Learned estimates of DFT results for possibly hypothetical materials (not first-principles results):

[ML-r2SCAN+rVV10] RbLiSe [P4/nmm], (111) surface, from the bulk band edges: ionization potential = 3.88 eV
[ML-HSE06] Ba6S5Se(010) surface [C2/m], from the bulk band edges: ionization potential = 4.85 eV
[ML-r²SCAN] Ag3Ba2O6V(001) surface [C2/c], from the bulk band edges: ionization potential = 4.00 eV
[ML-HSE06] BiO4Y(10-1) surface [C2/c], from the bulk band edges: ionization potential = 7.67 eV
[ML-r2SCAN+U] Ni8O7(O2) [R-3m], (10-110) surface, from the bulk band edges: ionization potential = 5.35 eV
[ML-HSE06] Ge2MnO6Zn(110) surface [C2/c], from the bulk band edges: ionization potential = 6.90 eV
[ML-HSE06] AsBaLuO5(11-2) surface [C2/c], from the bulk band edges: ionization potential = 7.33 eV
[ML-HSE06] In4Bi2Te2S6O [P4/nmm], (001) surface, from the bulk band edges: ionization potential = 5.84 eV